Surrogate-model predictions

estimated HSE06 run on sapphire (Al2O3), complex of a Cd atom occupying an Al site and Mo at an Al site finished: binding energy with the Fermi level at the valence band's top = -0.06 eV
surrogate HSE06 run on diamond-cubic Ge, nearest-neighbor pair of a Li_i interstitial and Sb substituting for Ge finished: binding energy with the Fermi level at the valence band's top = -0.3 eV